According to ML-GGA-PBEsol, alpha-IrSn₄ has a G-modulus of 48.5 GPa.
According to ML-r²SCAN, Ca2MnP2 [Ibam] has a G-modulus of 33.5 GPa.
According to ML-r²SCAN, orthorhombic FIr₃Al₂ [Cmmm, #65] has a G-modulus of 100 GPa.
At the ML-r²SCAN level, rhombohedral Ru₂RhSb₃ [R-3, #148] shows a G-modulus of 70 GPa.
At the ML-r2SCAN+rVV10 level, monoclinic Co₂PdTe₃ [P2₁/m, #11] shows a G-modulus of 19.5 GPa.
At the ML-r²SCAN level, tetragonal Ta₂Be₉BNO₁₃ [P-4, #81] shows a G-modulus of 149 GPa.
According to ML-r²SCAN, orthorhombic Zr₂N₃Ni₃ [Pmmm, #47] has a G-modulus of 101 GPa.
At the ML-r²SCAN level, Tb2PdGa8 [P4/mmm] shows a G-modulus of 44.5 GPa.
At the ML-r²SCAN level, rhombohedral SrMg₂Ga₄ [R3m, #160] shows a G-modulus of 29.0 GPa.
According to ML-r²SCAN, HfMoIr2 [P4/mmm] has a G-modulus of 129 GPa.
According to ML-r²SCAN, orthorhombic Nb₃Cs₃Pd₂ [Immm, #71] has a G-modulus of 8.1 GPa.
According to ML-r²SCAN, hexagonal Co₆Ge₂Te₇Pd₂₂ [P6₃/m, #176] has a G-modulus of 36.8 GPa.
At the ML-r²SCAN level, hexagonal Sc₂AuC [P6₃/mmc, #194] shows a G-modulus of 44.9 GPa.
At the ML-r²SCAN level, Nb4NiB [P4/mcc] shows a G-modulus of 108 GPa.
At the ML-r²SCAN level, tetragonal CaThSb₂ [P4/mmm, #123] shows a G-modulus of 30.7 GPa.
At the ML-r2SCAN+D4 level, monoclinic TiNb₂MoO₁₀ [P2/m, #10] shows a G-modulus of 55 GPa.